Rough figures, taken from calculations and perturbed at random.

The short answer is that the approximate HSE migration energy (E<sub>m</sub>) for three-dimensional transport for Zr migration by the interstitial mechanism in ZnS (F-43m, zinc-blende, charge +2) is about 0.65 eV.
Approximate r²SCAN puts the migration energy (E<sub>m</sub>) for three-dimensional transport for migration of the Mn interstitial in MgO (doubly positive, unpaired electrons: 5) at 0.60 eV.
We report the approximate r²SCAN migration barrier height along [0 1 0] for Ni-vacancy-assisted migration of Ni-site Ga in orthorhombic NiSi as about 2.18 eV.
Property: migration energy (E<sub>m</sub>) for three-dimensional transport; system: Na migration by the interstitial mechanism in Ge (Fd-3m, diamond-cubic, charge +1); approximate r²SCAN value: about 0.64 eV.
Estimated migration energy (E<sub>m</sub>) for three-dimensional transport for migration of the Ge interstitial in bixbyite O<sub>3</sub>Y<sub>2</sub> (net charge 0) (approximate HSE): 0.62 eV.
